Surrogate-model predictions

{"formula": "baddeleyite-type HfO₂", "case": "nitrogen–nitrogen defect pair (Nᵢ–Nᵢ)", "xc": "ML-HSE", "E_bind (Fermi level at the host's own trapped hole's level, positive if bound) [eV]": -1.76}
{"formula": "monoclinic ZrO₂", "sg": "P2₁/c", "case": "hydrogen–tungsten defect pair (Hᵢ–W_Zr)", "xc": "ML-estimated HSE", "E_bind (Fermi level at the conduction band minimum, positive if bound) [eV]": 0.11}
{"formula": "CuAu-I ordered InGaAs2", "sg": "P-4m2", "case": "La on Ga's site next to Sr on Ga's site, an ordered alloy", "xc": "surrogate HSE", "E_bind (Fermi level at the conduction band minimum, positive if bound) [eV]": -0.08}
{"formula": "α-GaN", "case": "zirconium–lutetium defect pair (ZrGa–LuGa)", "xc": "surrogate HSE", "E_bind (neutral defects, positive if bound) [eV]": 0.06}